Approximate values from a learned model for real and hypothetical materials (not calculations).

- K2Gd4MnGe2O13 [P1], at 300 K: ML-r2SCAN frequency below which phonons contribute 90% of κL 148 cm^-1
- rhombohedral Mg3 O5 Si1 [R3m]: ML-r2SCAN electron polaron binding energy 173 meV
- orthorhombic Br1 O1 Y1 [Pmc2₁]: ML-r2SCAN vib. free energy (200 K) 23 meV per atom
- MnIn4 [I4/m]: ML-r2SCAN cohesive energy per atom 2.5 eV per atom
- tetragonal Na₂NbF₆ (sodium niobium fluoride) [P4₂/mnm]: ML-r2SCAN with spin–orbit coupling spin splitting of the conduction band 0 meV
- orthorhombic Ba-Al-Zn-Pt compound Ba₆Al₃Zn₁₉Pt₄ [Pmn2₁]: ML-r2SCAN formation enthalpy with spin-orbit coupling -0.4 eV per atom
- orthorhombic PtIrO₄ (platinum iridium oxide) [Cmmm]: ML-r2SCAN interband contribution to ε2 at 2 eV 4.4
- orthorhombic ZnMnF₄ (zinc manganese fluoride) [Pnc2]: ML-r2SCAN+U Poisson's ratio ν 0.36